Surrogate-model predictions

Formula, Functional, Remark, Work of separation [J/m²]
CoPt(100) (P4/mmm)/La(111) (Fm-3m), ML-r2SCAN+rVV10, -, 4.4
CoGa(110) (Pm-3m)/YScO₃(110) (Pnma), ML-r2SCAN+rVV10, this method failed a lab check: work of separation, 0.9
Li₃N(10-10) (P6/mmm)/Bi₂Te₃(0001) (R-3m), ML-r2SCAN+rVV10, -, 0.6
Mg(0001) (P6₃/mmc)/MgGeN₂(010) (Pna2₁), ML-r2SCAN+rVV10, this method failed a lab check: work of separation, 1.5